Machine-learning estimates, not calculations

F-43m TiPtGe(110) on Fm-3m SnF3(100); ML-predicted r²SCAN+rVV10; work of separation: 1.2 J/m²
Pm-3m TbHg(100) on a P42/nmc ZrO2(100) substrate; ML-predicted r²SCAN+rVV10 (remark: this method failed a lab check: work of separation); work of separation: 2 J/m²